Estimated by a model fitted to DFT

compound; functional; remark; work of separation [J m-2]
PrCd (110)/cubic TaN (100) interface; estimated r2SCAN+rVV10; -; 1.87
Pd2Si (10-10)/GaS (0001) interface; estimated r2SCAN+rVV10; this method failed a lab check: work of separation; 0.75
LaPt2 (100)/WB2 (0001) interface; estimated r2SCAN+rVV10; -; 3.71
Pm-3m MgAg(110) on Fm-3m Na2Te(110); estimated r2SCAN+rVV10; this method failed a lab check: work of separation; 0.57
Zr5Si3 (10-10)/FePd (001) interface; estimated r2SCAN+rVV10; -; 4.1
ScAlO3 (001)/tetragonal GeO2 (100) interface; estimated r2SCAN+rVV10; -; 2.29
ScSe (100)/ErMg (110) interface; estimated r2SCAN+rVV10; -; 1.47
ScB12 (110)/ScPtSb (110) interface; estimated r2SCAN+rVV10; this method failed a lab check: work of separation; 2.66
Fm-3m NaI(100) on R-3m AgInO2(01-12); estimated r2SCAN+rVV10; -; 0.48
Mg(0001) on Li3PO4(010) (lithiophosphate structure); estimated r2SCAN+rVV10; this method failed a lab check: a work of adhesion's change between two substrates; 0.42
tetragonal GeO2 (101)/PbSe (111) interface; estimated r2SCAN+rVV10; -; 0.45
TaN (11-20) (P-6m2)/Ba2OTe (001) interface; estimated r2SCAN+rVV10; this method failed a lab check: work of separation; 1.49
Y (0001) coating on ζ-Fe2N-type Mo2C (101); estimated r2SCAN+rVV10; this method has passed no lab check, and failed one on pairs that react; 3.68
W2C (010)/AgCoO2 (0001) interface; estimated r2SCAN+rVV10; this method failed a lab check: work of separation; 2.61
ThGe (100)/InGaAs2 (100) [zincblende (110)] interface; estimated r2SCAN+rVV10; this method failed a lab check: work of separation; 1.13
In (101) coating on zircon-type ZrSiO4 (100); estimated r2SCAN+rVV10; this method failed a lab check: a work of adhesion's change between two substrates; 0.59
α-W (110)/Na (110) interface; estimated r2SCAN+rVV10; -; 1.47
Ba(110) on Sr2TiO4(001) (K2NiF4 structure); estimated r2SCAN+rVV10; this method failed a lab check: a work of adhesion's change between two substrates; 0.69
Ag (110)/WB (001) interface; estimated r2SCAN+rVV10; -; 2.22
P-3m1 Zr5Te6(10-10) on P4/mmm MnPd(110); estimated r2SCAN+rVV10; -; 1.89
ZrTe (10-11)/CaAg (001) interface; estimated r2SCAN+rVV10; -; 1.51
TaO2 (101)/BiNbO4 (100) interface; estimated r2SCAN+rVV10; this method failed a lab check: work of separation; 2.11
Cu3Au (111) coating on HfO2 (101) (tetragonal zirconia type); estimated r2SCAN+rVV10; this method failed a lab check: a work of adhesion's change between two substrates; 0.83
Hf2S (0001)/YZn (100) interface; estimated r2SCAN+rVV10; -; 3.22
Cu (100)/Zr2Ni (101) interface; estimated r2SCAN+rVV10; -; 3.39
TeO2 (101)/B (10-11) interface; estimated r2SCAN+rVV10; -; 2.96
Mg (0001)/CsN3 (110) interface; estimated r2SCAN+rVV10; this method failed a lab check: work of separation; 0.06
Mg (0001)/SnNb2O6 (100) interface; estimated r2SCAN+rVV10; this method failed a lab check: work of separation; 0.86
TaNi3 (010)/BaS3 (100) interface; estimated r2SCAN+rVV10; this method failed a lab check: work of separation; 3.24
ScAlN2 (110) [wurtzite (10-10)]/Sr3SiO (100) interface; estimated r2SCAN+rVV10; -; 1.48
Ir (110)/ScAl3 (110) interface; estimated r2SCAN+rVV10; -; 5.25
P63/mcm Y5Ge3(0001) on Pm-3m NiAl(110); estimated r2SCAN+rVV10; -; 2.36